Approximate values: calculated results with some random noise added.

We report the approximate DFT-HSE06 binding energy for Fermi level at the valence band maximum (energy cost of separating the pair) for Si_N-O_N in beta-Si3N4 (No. 176) as -1.2 eV.
Approximate r2SCAN+rVV10 predicts the separation work for an I4/m Nb4N5(001)/Fm-3m K2PtCl6(100) stack (remark: this method failed a lab check: work of separation) to be 1.2 J/m2.
Modelling P on Si's site in ZrSiO4 (I41/amd) (remark: some electrons of P_Si(-3) may be the host's own) with approximate DFT-r2SCAN, one finds that the metastable (2-/3-) thermodynamic transition level above the valence band edge is 4.01 eV.
Approximate DFT-HSE06 | In migration by the interstitial mechanism in AlN (P63mc, wurtzite, charge +1) (remark: r2SCAN's barrier changed by +0.47 eV from the smaller supercell to the larger, so it may not be converged in the cell's size) | migration energy barrier E_m parallel to the (0 0 1) plane | 0.45 eV
